Output of a DFT surrogate for known or invented materials (not first-principles results):

| Formula | Symmetry | System | Functional | Remark | Result |
|---|---|---|---|---|---|
| CuPd(110) on HfSi2(111) (C49 structure) | - | - | ML-r2SCAN+rVV10 | this method failed a lab check | ideal work of separation 3.46 J/m2 |
| interface between PdSb2 and GaP (001) | - | - | ML-r2SCAN meta-GGA | - | γ_int 0.99 J/m2 |
| calcium manganese nitride (Ca3MnN4) | Pmn21 | - | ML-r2SCAN meta-GGA | - | α_V/3 at 300 K 8.6 ×10⁻⁶ K⁻¹ |
| Ta(110) on MoB2(10−14) (rhombohedral MoB2 structure) | - | - | ML-r2SCAN+rVV10 | this method failed a lab check | ideal work of separation 4.85 J/m2 |
| LaS (100) on a RbN3 (100) substrate | - | - | ML-r2SCAN+rVV10 | this method failed a lab check | ideal work of separation 0.45 J/m2 |
| VWO2Br2 | Pmm2 | - | ML-r2SCAN+U+rVV10 | - | electron band mass 1.75 m₀ |
| GaBeBO4 | I212121 | - | ML-r2SCAN, quasi-harmonic to first order | - | r2SCAN-calculated average linear thermal expansivity at T = 300 K 3.5 ×10⁻⁶ K⁻¹ |
| RuCoPS | Pmn21 | (120) facet | ML-r2SCAN meta-GGA | - | surface energy γ 1.13 J/m2 |
| Sb in Cu at 650 K | - | - | ML-r2SCAN meta-GGA | - | Gibbs energy of GB segregation -0.72 eV |
| Ti2Hf3As2N10 | P-1 | - | ML-r2SCAN meta-GGA | - | static k value 35.9 |
| BiMg3V16O36 | P1 | - | ML-r2SCAN+U | - | formation energy per atom -2.44 eV/atom |
| bismuth aluminum sulfide (Bi3AlS6) | Pnnm | T = 300 K | ML-r2SCAN meta-GGA | - | κ_lat without phonon-isotope scattering 1.03 W/(m·K) |
| SrCoSiH | P4/nmm | - | ML-r2SCAN meta-GGA | - | shear modulus 46.3 GPa |
| amorphous Al-B-Sr-O (cation ratio Al:B:Sr = 85:9:6) | - | - | ML-r2SCAN+rVV10 | a learned potential made the glass | ρ 3.16 g/cm³ |
| intermetallic Ni2Sn | Pnma | (210) facet | ML-RPBE | - | surface energy γ 0.95 J/m2 |
| amorphous tellurium boron lead oxide (Te0.75B0.13Pb0.12O1.815) | - | - | ML-r2SCAN meta-GGA | a learned potential made the glass | static k value 21.5 |
| bilayer AgCTeO3F3 | - | - | ML-r2SCAN+rVV10 | this method failed a lab check | W_sep 0.280 J/m2 |
| amorphous As32Se48Ta20 | - | - | ML-r2SCAN+rVV10 | a learned potential made the glass | modulus of elasticity 28.3 GPa |
| yttrium iron aluminum oxide (Y11FeAl20O48) | F222 | - | ML-HSE06 hybrid DFT | - | estimated band-gap energy 3.97 eV |
| ZrNa4TeO6 | C2/m | - | ML-HSE06 hybrid DFT | - | ε_∞ 3.49 |
| Ni2Si (100)/Bi2GeTe4 (0001) | - | - | ML-r2SCAN+rVV10 with HSE06 band edges | this method failed a lab check | Schottky barrier Φ_n -0.30 eV |
| Hf4C3Tm | R-3m | - | ML-r2SCAN meta-GGA | - | plasma frequency 2.87 eV |
| MgWO4 (010) covered by Pt3Sn (111) | - | - | ML-r2SCAN+rVV10 with HSE06 band edges | - | Schottky barrier Φ_n 1.31 eV |
| silver cobalt zirconium oxide (Ag3Co3Zr6O16) | P21 | - | ML-r2SCAN+U, with HSE06's ε∞ | - | static k value 17.7 |
| interface between PdTe and BeTe (001) | - | - | ML-r2SCAN with HSE06 band edges | this method failed a lab check | Schottky barrier Φ_n 2.25 eV |
| CuOCN | R3m | - | ML-r2SCAN+rVV10 | - | estimated band-gap energy 2.22 eV |
| Hf4CN | R-3m | - | ML-r2SCAN meta-GGA | - | plasma frequency 3.70 eV |
| CuSc3 | Pnma | - | ML-r2SCAN meta-GGA | - | estimated band-gap energy 0.00 eV |
| monolayer ZrNCl on VN(100) | - | - | ML-r2SCAN+rVV10 | - | ideal work of separation (unrelaxed) 0.54 J/m2 |
| Cd3ZnSe4 | P-43m | Al on Zn's site, in the growth that favours it most | ML-r2SCAN+rVV10 with HSE06 band edges | further charges may be stable | formation energy with the Fermi level at midgap -0.64 eV |
| sodalite-type Al6Ca4O13 | - | - | ML-r2SCAN meta-GGA | without LO-TO splitting | highest optical phonon frequency at Γ 878 cm^-1 |
| amorphous Ta-Al-Y-O (cation ratio Ta:Al:Y = 78:15:7) | - | - | ML-r2SCAN+rVV10 | a learned potential made the glass | energy of formation from the elements -3.11 eV/atom |